Calculated results with some random noise added

approximate HSE06 predicts that Ga migration by the vacancy mechanism in SiC in F-43m (3C, on Si's site, paired with a vacancy of Si, charge -2, unpaired electrons: 3) (remark: The lowest form has the vacancy as far from the guest as the definition allows, so they may repel, and be kept together only by the definition; If the spin changes on the way, to 1 unpaired electrons, the barrier in r2SCAN could be as low as 3.69 eV; If the spin changes on the way, to 1 unpaired electrons, the barrier in HSE06 could be as low as 3.60 eV) has an energy barrier for diffusion (excluding formation) (in all three dimensions) of 4.56 eV.
approximate HSE06 gives vacancy-mediated S diffusion in HfO2 in Pca21 (polar orthorhombic, on O's site, paired with a vacancy of O, charge 0) (remark: At the highest saddle the closed shell isn't the lowest electronic state) a kinetic barrier to long-range diffusion (along [1 0 0]) of 3.15 eV.
approximate HSE06 predicts that the Y_Zr substitutional defect as a nearest neighbour of a single Cl atom replacing O in monoclinic ZrO2 has a neutral binding energy of 5.23 eV.